Estimates from a network trained on simulations for possibly hypothetical materials (not calculations)

Task: estimate the ML-r2SCAN+rVV10 result for loellingite FeAs2(010) on top of tetragonal InGaAs2(100) [zincblende (110)] (remark: this method failed a lab check).
Answer: ideal work of separation (W_sep) 1.15 J/m²